Estimated by a model fitted to DFT

At the estimated r2SCAN+rVV10 level, the Pt(100) [Fm-3m]/CaGe2O5(100) [P-1] interface (remark: this method failed a lab check: work of separation) shows a work of separation W_sep of 1.2 J/m².
According to estimated r2SCAN+rVV10, Cmc21 WP2(010) on P42/mnm TiO2(110) (remark: this method failed a lab check: work of separation) has a work of separation W_sep of 0.5 J/m².
At the estimated r2SCAN+rVV10 level, P63/mcm Hf5Ge3(10-10) on I-4 Zr3Te(100) shows a work of separation W_sep of 3.2 J/m².
According to estimated r2SCAN+rVV10, Ir(001) on ZrSiO4(101) (zircon structure) (remark: this method failed a lab check: a work of adhesion's change between two substrates) has a work of separation W_sep of 1.6 J/m².
According to estimated r2SCAN+rVV10, I4/mmm Sr4As2O(001) on P4/nmm BiOCl(001) has a work of separation W_sep of 0.4 J/m².
At the estimated r2SCAN+rVV10 level, the TiRu(110) [Pm-3m]/LaAsTe(001) [Pnma] interface (remark: this method failed a lab check: work of separation) shows a work of separation W_sep of 2.2 J/m².
According to estimated r2SCAN+rVV10, the Pt2Ge3(001) [Pnma]/TaNi3(001) [Pmmn] interface has a work of separation W_sep of 3.4 J/m².
At the estimated r2SCAN+rVV10 level, the CsBr(110) [Pm-3m]/HfSiO4(100) [I41/amd] interface shows a work of separation W_sep of 0.6 J/m².
According to estimated r2SCAN+rVV10, the YF3(010) [Pnma]/CdZnTe2(112) [P-4m2] [zincblende (110)] interface has a work of separation W_sep of 0.3 J/m².
At the estimated r2SCAN+rVV10 level, the BaBr2(001) [Pnma]/CaAgAs(10-10) [P-62m] interface shows a work of separation W_sep of 0.7 J/m².
According to estimated r2SCAN+rVV10, Pm-3m VTc(100) on P4/mmm K2PtCl4(001) (remark: this method failed a lab check: work of separation) has a work of separation W_sep of 2.3 J/m².
At the estimated r2SCAN+rVV10 level, the Co2Si(101) [Pnma]/SiO2(110) [I-42d] interface (remark: this method failed a lab check: work of separation) shows a work of separation W_sep of 1.9 J/m².
According to estimated r2SCAN+rVV10, a Pt3Sn(111)/rock salt-structured NaF(001) stack (remark: this method failed a lab check: a work of adhesion's change between two substrates) has a work of separation W_sep of 0.4 J/m².
At the estimated r2SCAN+rVV10 level, a Sb(0001)/TiAl-terminated antiperovskite-structured Ti3AlN(001) stack (remark: this method has passed no lab check, and failed one on pairs that react) shows a work of separation W_sep of 1.6 J/m².
At the estimated r2SCAN+rVV10 level, P63/mmc PtSb(10-11) on I4/mmm Bi2O2Te(101) (remark: this method failed a lab check: work of separation) shows a work of separation W_sep of 1.3 J/m².
At the estimated r2SCAN+rVV10 level, the CoSi(100) [P213]/SiC(100) [F-43m] interface (remark: this method failed a lab check: work of separation) shows a work of separation W_sep of 4.9 J/m².
According to estimated r2SCAN+rVV10, the CaCd2Sb2(0001) [P-3m1]/InSb(111)A [F-43m] interface has a work of separation W_sep of 0.8 J/m².
At the estimated r2SCAN+rVV10 level, the TiRe(110) [Pm-3m]/NiB(110) [Cmcm] interface shows a work of separation W_sep of 4.7 J/m².
According to estimated r2SCAN+rVV10, the Cu(110) [Fm-3m]/CaCl2(110) [Pnnm] interface (remark: this method failed a lab check: work of separation) has a work of separation W_sep of 0.5 J/m².
According to estimated r2SCAN+rVV10, the Sr2SnS4(100) [Ama2]/Ag2O3(010) [Fdd2] interface has a work of separation W_sep of 1.4 J/m².
At the estimated r2SCAN+rVV10 level, the Cr3Si(100) [Pm-3n]/YNiBi(100) [F-43m] interface (remark: this method failed a lab check: work of separation) shows a work of separation W_sep of 2.9 J/m².
According to estimated r2SCAN+rVV10, the NiSb(0001) [P63/mmc]/MgAu(111) [Pm-3m] interface has a work of separation W_sep of 2.4 J/m².
According to estimated r2SCAN+rVV10, P63/mmc Be(0001) on P63/mmc Ti2InN(0001) has a work of separation W_sep of 4.5 J/m².
According to estimated r2SCAN+rVV10, the VB2(10-11) [P6/mmm]/TiAl3(001) [I4/mmm] interface has a work of separation W_sep of 3.9 J/m².
According to estimated r2SCAN+rVV10, a Hf(0001)/rutile-structured ZnF2(100) stack (remark: this method has passed no lab check, and failed one on pairs that react) has a work of separation W_sep of 2.9 J/m².
According to estimated r2SCAN+rVV10, the Lu(10-11) [P63/mmc]/SiC2N4(100) [Pn-3m] interface (remark: this method failed a lab check: work of separation) has a work of separation W_sep of 2.7 J/m².
At the estimated r2SCAN+rVV10 level, the CuAl(001) [C2/m]/TaSi2(0001) [P6422] interface shows a work of separation W_sep of 3.3 J/m².
According to estimated r2SCAN+rVV10, P6222 NbGe2(10-10) on Fm-3m Li2S(110) (remark: this method failed a lab check: work of separation) has a work of separation W_sep of 0.9 J/m².
At the estimated r2SCAN+rVV10 level, P4/nmm TaMoN(001) on Pbcn FeAl3Si2(001) shows a work of separation W_sep of 2.2 J/m².
At the estimated r2SCAN+rVV10 level, Fm-3m YH2(111) on Im-3m Nb(111) shows a work of separation W_sep of 2 J/m².
At the estimated r2SCAN+rVV10 level, the NiSi2(111) [Fm-3m]/SnS(100) [Pnma] interface (remark: this method failed a lab check: work of separation) shows a work of separation W_sep of 0.7 J/m².
According to estimated r2SCAN+rVV10, P-6m2 TaN(10-10) on P-3m1 La2O3(0001) (remark: this method failed a lab check: work of separation) has a work of separation W_sep of 1.3 J/m².